Estimated by a model fitted to DFT

Ta-terminated Ta2AlC(0001) covered by Pd(001); estimated r²SCAN+rVV10 (remark: this method has passed no lab check, and failed one on pairs that react); reversible work per unit area to separate the interface into two free surfaces: 5.7 J/m^2
P4/mmm FePt(101) on P63mc ZnO(10-10); estimated r²SCAN+rVV10 (remark: this method failed a lab check: work of separation); work per unit area to separate the interface into two free surfaces: 1.4 J/m^2
cubic BaNbO3(100) on top of NaCl-type NdN(100); estimated r²SCAN+rVV10 (remark: this method failed a lab check: work of separation); work per unit area to separate the interface into two free surfaces: 1.9 J/m^2
MgCu2-type YNi2(110) on top of hexagonal ZrNi3(10-10); estimated r²SCAN+rVV10; work per unit area to separate the interface into two free surfaces: 4 J/m^2
F-43m SiGe(110) on Fm-3m Rb2Se(110); estimated r²SCAN+rVV10; work per unit area to separate the interface into two free surfaces: 0.8 J/m^2
tetragonal Ti3Ge(101) on top of monoclinic Ta6S(001); estimated r²SCAN+rVV10; work per unit area to separate the interface into two free surfaces: 4.7 J/m^2
trigonal CdAs2O6(10-10) on top of rhombohedral Ga2O3(10-11); estimated r²SCAN+rVV10; work per unit area to separate the interface into two free surfaces: 1.2 J/m^2
cubic Ni3Ge(111) on top of cubic ScAl3(111); estimated r²SCAN+rVV10; work per unit area to separate the interface into two free surfaces: 3.4 J/m^2
cubic RhSi(100) on top of orthorhombic Ca2Ge(100); estimated r²SCAN+rVV10 (remark: this method failed a lab check: work of separation); work per unit area to separate the interface into two free surfaces: 1.8 J/m^2
tetragonal MnIr(112) on top of trigonal Pr2O2Se(0001); estimated r²SCAN+rVV10 (remark: this method failed a lab check: work of separation); work per unit area to separate the interface into two free surfaces: 1.7 J/m^2
tetragonal SrWO4(001) on top of B1 HoN(100); estimated r²SCAN+rVV10; work per unit area to separate the interface into two free surfaces: 0.8 J/m^2
MAX-phase V2GaC(0001) on top of cubic ScSb(100); estimated r²SCAN+rVV10; work per unit area to separate the interface into two free surfaces: 3 J/m^2